Q: What does ML-r2SCAN+rVV10 give for SrMnO3(110) on orthorhombic BaTiO3(100) (remark: this method failed a lab check)?
A: The W_sep is 1.82 J m⁻².

Task: estimate the ML-r2SCAN+rVV10 result for cubic ZrO2(111) on Cu(110), fit 4 (remark: this method failed a lab check).
Answer: W_sep 1.23 J m⁻²

Q: What does ML-r2SCAN+rVV10 give for Fe3Al(100) on PrScO3(101) (remark: this method failed a lab check)?
A: The W_sep is 1.92 J m⁻².

Q: What does ML-r2SCAN+rVV10 give for Ag(111) on MnAl(101) (remark: this method failed a lab check)?
A: The W_sep is 2.48 J m⁻².

Task: estimate the ML-r2SCAN+rVV10 result for R-3m Sb2Te3(0001) on R-3m Bi2Te2S(0001) (remark: this method failed a lab check).
Answer: W_sep 0.31 J m⁻²

Task: estimate the ML-r2SCAN+rVV10 result for rhombohedral MoS2(0001) on RbLaO2(10-14) (remark: this method failed a lab check).
Answer: W_sep 0.39 J m⁻²

Q: What does ML-r2SCAN+rVV10 give for R3m BaTiO3(11-20) on P-4m2 InGaAs2(112) [zincblende (110)] (remark: this method failed a lab check)?
A: The W_sep is 1.03 J m⁻².

Q: What does ML-r2SCAN+rVV10 give for Nb(110) on Ca3BiN(110) (remark: this method failed a lab check)?
A: The W_sep is 1.34 J m⁻².

Task: estimate the ML-r2SCAN+rVV10 result for Ga2AsP(001) [zincblende (100)] on AgAlTe2(110) (remark: this method failed a lab check).
Answer: W_sep 0.73 J m⁻²

Task: estimate the ML-r2SCAN+rVV10 result for TiAl(001) on CuAl(001) (remark: this method failed a lab check).
Answer: W_sep 4.12 J m⁻²

Task: estimate the ML-r2SCAN+rVV10 result for TaB2(10-12) on CuAl2(110) (remark: this method failed a lab check).
Answer: W_sep 3.37 J m⁻²

Q: What does ML-r2SCAN+rVV10 give for WS2(0001) on CuGaS2(101) (remark: this method failed a lab check)?
A: The W_sep is 0.24 J m⁻².

Q: What does ML-r2SCAN+rVV10 give for Sr2TiO4(001) on BeSe(110) (remark: this method failed a lab check)?
A: The W_sep is 0.61 J m⁻².

Task: estimate the ML-r2SCAN+rVV10 result for Pt(111) on GaP(110) (remark: this method failed a lab check).
Answer: W_sep 2.77 J m⁻²

Q: What does ML-r2SCAN+rVV10 give for HfS3(001) on InAs(111)A (remark: this method failed a lab check)?
A: The W_sep is 0.36 J m⁻².

Q: What does ML-r2SCAN+rVV10 give for Pb2ZrTiO6(110) [perovskite (100)] on HfB2(11-20) (remark: this method failed a lab check)?
A: The W_sep is 2.60 J m⁻².

Q: What does ML-r2SCAN+rVV10 give for SnF4(001) on Rb3AuO(100) (remark: this method failed a lab check)?
A: The W_sep is 1.17 J m⁻².

Q: What does ML-r2SCAN+rVV10 give for Fm-3m NaCl(100) on Pnma Ba3GeO(010) (remark: this method failed a lab check)?
A: The W_sep is 0.42 J m⁻².

Q: What does ML-r2SCAN+rVV10 give for CoAl(110) on MgO(100) (remark: this method failed a lab check)?
A: The W_sep is 0.71 J m⁻².

Task: estimate the ML-r2SCAN+rVV10 result for Nb2B3(010) on LaSe(100) (remark: this method failed a lab check).
Answer: W_sep 1.98 J m⁻²

Task: estimate the ML-r2SCAN+rVV10 result for Li2Se(110) on CuAlTe2(001) (remark: this method failed a lab check).
Answer: W_sep 0.32 J m⁻²

Task: estimate the ML-r2SCAN+rVV10 result for P-1 Mg2V2O7(001) on P-6m2 WC(11-20), fit 2 (remark: this method failed a lab check).
Answer: W_sep 2.00 J m⁻²

Task: estimate the ML-r2SCAN+rVV10 result for ZrTe2(0001) on Ge(111), fit 2 (remark: this method failed a lab check).
Answer: W_sep 0.67 J m⁻²

Q: What does ML-r2SCAN+rVV10 give for TiO2(112) [I41/amd] on Ta3I7(001) (remark: this method failed a lab check)?
A: The W_sep is 0.16 J m⁻².

Q: What does ML-r2SCAN+rVV10 give for TiC(100) on CaF2(111), fit 3 (remark: this method failed a lab check)?
A: The W_sep is 0.56 J m⁻².

Task: estimate the ML-r2SCAN+rVV10 result for RbHoS2(10-14) on BaPd(010) (remark: this method failed a lab check).
Answer: W_sep 0.70 J m⁻²

Task: estimate the ML-r2SCAN+rVV10 result for AuSn(10-10) on ScAlN2(010) [wurtzite (10-10)] (remark: this method failed a lab check).
Answer: W_sep 1.58 J m⁻²

Q: What does ML-r2SCAN+rVV10 give for R-3m Ti5Al2C3(0001) on P-3m1 Hf2N2S(01-11) (remark: this method failed a lab check)?
A: The W_sep is 3.10 J m⁻².

Task: estimate the ML-r2SCAN+rVV10 result for P63mc BeO(0001)A on P-421m BaTe3(101), fit 3 (remark: this method failed a lab check).
Answer: W_sep 0.82 J m⁻²

Task: estimate the ML-r2SCAN+rVV10 result for P21/c NdS2(100) on F-43m SiC(110) (remark: this method failed a lab check).
Answer: W_sep 1.48 J m⁻²

Q: What does ML-r2SCAN+rVV10 give for RbHgF3(100) on LiCoO2(0001) (remark: this method failed a lab check)?
A: The W_sep is 1.85 J m⁻².

Task: estimate the ML-r2SCAN+rVV10 result for P4/mmm FePt(001) on C2/m Ni3Sn4(001), fit 2 (remark: this method failed a lab check).
Answer: W_sep 3.31 J m⁻²